ML-r2SCAN meta-GGA gives ScNbRu2 (P4/mmm) a C_abs/V of a small sphere in water (700–1350 nm) of 3.6 μm²/μm³.
ML-r2SCAN meta-GGA gives orthorhombic La2CuBiWO9 (Pna21, #33) an elastic stiffness C12 of 73 GPa.
ML-r2SCAN meta-GGA gives tetragonal ScSn4Al5 (P4/mmm, #123) a Pugh's ratio B/G of 3.9.
ML-r²SCAN+rVV10 shifted to the HSE06 gap gives RaSrPo2 (R-3m) a long-wavelength refractive index of 2.5.